Estimates, from a fitted model

Columns: ML-estimated enthalpy of formation [eV/atom]; ML-estimated Debye temperature [kelvin]; ML-estimated total thermal conductivity [W/mK]
CaAlZrO₄F, -3.70 565 3.70
Li16.42Ge0.8Si3.2, -0.26 484 1.62
Au2S3 [I-43d], 0.01 165 2.72
MnIn₄, -0.05 237 15.2
RhHoO₃, -2.51 419 4.55
Rb₃P, -0.34 142 0.76
FeBi [Pm3̄m, no. 221], 0.16 199 7.8
Na₃PO₄, -2.51 481 2.47